Estimates, from a fitted model

For each compound: ML-estimated formation enthalpy [eV/atom]; ML-estimated melting point [kelvins]; ML-estimated thermal conductivity [W/(m K)]
BeGeSSe8V4 = -0.8, 1404, 1.77
Al3Rb = -0.09, 958, 9.6
F18In3K3Yb2 = -3.3, 1184, 1.82
Ca3F8Ni = -3.7, 1490, 3.20
AsCl9Te = -0.63, 356, 0.74
Ge2O7Se = -1.4, 961, 6.6
CsNaH2 = -0.28, 678, 1.70
BiS0.82O0.18I = -0.48, 787, 0.64
AlH2 = 0.00, 531, 13.2
BrFeO = -1.3, 1016, 6.9
Ir2Pd = 0.04, 2165, 106
BrSbTe = -0.33, 675, 1.04
WYb = 0.16, 1695, 20.2
Ti0.6Zr0.4H1.5 = -0.49, 1442, 13.0
AuCu2O3 = -0.53, 1091, 4.45
FeY = -0.05, 1405, 10.7
RbRh3 = 0.19, 1296, 21.4
molybdenum monocarbide (MoC) (P-6m2) = -0.21, 2888, 143
Al2FeRu = -0.45, 1813, 34.7
H8SeO8 = -0.9, 306, 1.35
PtRu2 = 0.01, 2204, 78
cesium ozonide (CsO3) = -0.68, 573, 0.85
EuFe2 = 0.00, 1254, 10.0
Te4P3 = 0.03, 630, 1.59